Estimates, from a fitted model

For each compound: ML-estimated heat of formation [eV/atom]; ML-estimated Young's modulus [GPa]; ML-estimated highest phonon frequency [cm⁻¹]; ML-estimated Debye temperature [kelvins]
Cd3(SCl)2 -1.0, 41, 323, 196
Mo1.29Pt0.71 -0.23, 310, 274, 371
PtF6 -1.1, 30, 695, 201
Co2Pt7 -0.07, 230, 203, 272
FeBrO -1.3, 47, 611, 234
Lu6Hf23 -0.08, 120, 130, 222
Na3GaSb2 (Ia-3) -0.43, 31, 234, 207
CeSb3 -0.75, 80, 157, 210
YP2 -1.2, 130, 414, 408
BaVHO4 -2.5, 55, 1830, 298
Ag9O5Tl -0.22, 36, 524, 156
Bi3O -0.40, 49, 256, 138
BN0.6Sb0.4 -0.41, 200, 1252, 550
Ce2SiI4Br6 -1.6, 19, 347, 125
GaOs -0.13, 260, 228, 338
YFeSbO -1.8, 110, 482, 296
CsRh(MoO4)2 -1.8, 43, 960, 239
ZnZr0.89Hf0.11F6 -3.5, 55, 655, 320
SrSO3 -2.4, 71, 1037, 355
InMoN3 -0.10, 120, 955, 358
Ru3N 0.07, 290, 555, 399
Al2(SO4)3(H2O)9 (#148) -1.5, 42, 3292, 436
GdCo0.99Ni0.01O2.968 -2.6, 230, 664, 459
K2TeBr4 -1.3, 16, 201, 137
Ba4Ge3 -0.65, 40, 194, 174
Hg2Cl6 -0.62, 16, 366, 120
Zr2In5 -0.39, 130, 197, 274
LaTa4Se12Tl -1.0, 52, 264, 178
KCaZn2B2O6F -2.6, 80, 1314, 408
Ba(AlSe2)2 -1.6, 46, 420, 226
Sr2TaAlHg3S9 -1.2, 52, 483, 208
LuCr2Ag4ClO9 -1.5, 49, 888, 244